ML estimates for real and hypothetical materials.

Within ML-HSE, Ca₃GaFeO₆ [C2/c] is found to have an estimated lowest direct bandgap of 3.66 eV.
Ga₄As₆I₃N₂F [Pna2₁] was studied in ML-r²SCAN, where its estimated lowest direct bandgap equals 1.38 eV.
DyH₂Cl [P3̄m1] was studied in ML-r2SCAN+rVV10 (remark: 4f levels left out), where its estimated lowest direct bandgap equals 2.17 eV.
C12H14Au4 [P-1] was studied in ML-r2SCAN+rVV10, where its estimated lowest direct bandgap equals 2.23 eV.
MgHf₄TiCo₅Sb₅Te [P3m1] was studied in ML-r²SCAN, where its estimated lowest direct bandgap equals 0.81 eV.
(H₃O)Cd(HCl)IClF [C2/m] was studied in ML-HSE, where its estimated lowest direct bandgap equals 4.03 eV.
ZnGa₂SiO₆ [Ibca] was studied in ML-r2SCAN+rVV10, where its estimated lowest direct bandgap equals 3.32 eV.
ZnSiSbAs [Cc] was studied in ML-HSE, where its estimated lowest direct bandgap equals 1.31 eV.